C49 ZrSi2(021) deposited on α-Li3N(10-10) was studied in ML-r²SCAN+rVV10 with HSE06 band edges (remark: this method failed a lab check), where its n-type Schottky barrier equals 0.47 eV.

Sc2GeO5 (No. 15) was studied in ML-r²SCAN and r²SCAN+rVV10, where its static dielectric constant equals 11.8.

Pm-3m ScPt(110) on R-3c Al2O3(01-12), fit 2 was studied in ML-r²SCAN+rVV10 (remark: this method failed a lab check), where its interface separation energy equals 1.67 J/m².

amorphous Sb90La10 oxynitride with 32% N was studied in ML-r2SCAN (remark: a learned potential made the glass), where its estimated bandgap with tail states equals 2.04 eV.

Within ML-r2SCAN, In4FePd9Pt9W (I4mm) is found to have an estimated E_gap of 0.00 eV.

Within ML-r²SCAN+rVV10, Ho6MnSe2 (No. 189) is found to have a bulk modulus K of 64 GPa.

K(110) on In2O3(01−12) (corundum structure) was studied in ML-r²SCAN+rVV10 with HSE06 band edges, where its n-type Schottky barrier equals -0.62 eV.

CaAg deposited on Ge(110) was studied in ML-r2SCAN, where its areal energy density of the interface equals -0.48 J/m².

Within ML-r2SCAN, crystalline TaZr/amorphous ZrO2, with 4.5 O/nm² at the interface (remark: a learned potential made the glass; this method failed a lab check) is found to have an EWF of 3.63 eV.

Cs2FePdWF11 (No. 2) was studied in ML-HSE06, where its estimated E_gap equals 1.93 eV.

Cs2Rb2CuGeTe4 (No. 1) was studied in ML-HSE06, where its estimated E_gap equals 1.56 eV.

Within ML-r²SCAN+U and PBEsol+U, YbVFe2Co4O13 (No. 1) is found to have a static dielectric constant of 18.2.